These calculated values have been blurred a little, so none is exact.

Question: For the InP/In0.1875Al0.75Ga0.0625As interface, coherently strained to (001)-oriented InP, what is the conduction-band edge of In0.1875Al0.75Ga0.0625As above that of InP in approximate HSE06 + spin-orbit coupling? Answer: about 0.26 eV.
The valence-band edge of In2Se3-oct above that of ZrNCl for ZrNCl/In2Se3-oct bilayer (remark: this method failed a lab check: barrier for holes), according to approximate r²SCAN+rVV10 with HSE06 band edges, is 0.0 eV.
The separation work obtained with approximate r²SCAN+rVV10 for Al(111) on MgF2(110) (rutile structure) (remark: this method failed a lab check: a work of adhesion's change between two substrates) is 0.6 J/m².
In the approximate r2SCAN description of diffusion of Nb-site In via Nb vacancies in niobium metal, the activation energy for diffusion (Ea) is about 2.7 eV.
The approximate HSE06 + spin-orbit coupling result for the conduction-band edge of GaAs0.5P0.5 above that of GaAs0.375P0.5Sb0.125 of the GaAs0.375P0.5Sb0.125/GaAsP (P content 50%) interface, coherently strained to (001)-oriented AlP is -0.2 eV.
At the approximate HSE06 level, the migration energy barrier Em parallel to the (0 0 1) plane for Hf migration by the vacancy mechanism in Al2O3 (R-3c, corundum, on Al's site, paired with a vacancy of Al, charge -2) is 2.40 eV.
For a system consisting of the SiGe (Ge content 15.625%)/SiGe (Ge content 40.625%) interface, coherently strained to (110)-oriented Si0.75Ge0.25, the approximate HSE06 + spin-orbit coupling conduction-band edge of Si0.59375Ge0.40625 above that of Si0.84375Ge0.15625 is about 0.07 eV.
Applied to Sc_{Hf}-Sc_{Hf} in polar orthorhombic hafnium dioxide (Pca21, #29), approximate HSE06 gives the association energy (neutral pair from neutral constituents, > 0 is attractive) as 0.8 eV.
For Y_{Al}-Zn_{Al} in alpha-aluminium oxide, the association energy (neutral pair from neutral constituents, > 0 is attractive) expected from approximate HSE06 is 0.0 eV.
Evaluating the energy to move the dopant from the silicon interior to the Si0.5Ge0.5 interior for Li in an interfacial interstitial site of the Si0.5Ge0.5/Si(111) heterostructure (at a coverage of 1.95 × 10¹⁴ atoms cm⁻²) (remark: the alloy is an ordered stand-in) with approximate HSE06 gives -0.09 eV.
